Machine-learning estimates, not calculations

ML-estimated HSE06 run on diamond cubic Si in Fd-3m, nearest-neighbor pair of a N atom at an interstitial site and substitutional Pd on the Si sublattice finished: binding energy of the pair in charge state +1 = 1.28 eV
surrogate HSE06 run on α-Al2O3 in R-3c, Fe substituting for Al paired with a Cu interstitial finished: binding energy (positive if they attract) (between neutral defects) = 4.57 eV
estimated HSE06 run on cubic BAs in F-43m, Si on the As sublattice directly beside Ca substituting for B finished: complex binding energy for total charge -1 = 0.26 eV
estimated HSE06 run on α-quartz SiO2, V_Si-C_i pair finished: binding energy of the pair in charge state -1 = 6.3 eV
surrogate HSE06 run on monoclinic HfO2, Mn_Hf-Ta_Hf pair finished: binding energy (positive if they attract) (between neutral defects) = 3.01 eV
estimated HSE06 run on wurtzite ZnO, Be on the Zn sublattice as a nearest neighbour of the H interstitial finished: fixed-charge binding energy (q = +1) = 0.42 eV
estimated HSE06 run on β-Ga2O3, C on O's site next to Se on O's site finished: defect-pair binding energy for C_O(+2) + Se_O(0) → C_O–Se_O(+2) = 0.67 eV
estimated DFT-HSE06 run on cubic In₂O₃, interstitial vanadium neighboring N substituting for O finished: E_bind (positive if bound) for N_O⁺³ + vanadiumᵢ⁺³ → (N_O–vanadiumᵢ)⁺⁶ = -2.2 eV
ML-estimated HSE06 run on ZrSiO4 in I41/amd, complex of chlorine on the oxygen site and hafnium in place of one zirconium atom finished: pair binding energy at total charge -2 = 0.24 eV
surrogate HSE06 run on 4H-SiC, Se on the C site next to a Si_C substitution finished: complex binding energy with E_F at mid-gap = -0.02 eV
ML-HSE06 run on cubic CdTe, Li on Cd's site next to interstitial F finished: complex binding energy with E_F at the conduction band's bottom = -0.2 eV
ML-predicted HSE06 run on bulk 2H-WS2, complex of a barium atom occupying a tungsten site and carbon on the sulfur site finished: association energy for Ba_W(-1) + C_S(-1) → Ba_W–C_S(-2) = 0.73 eV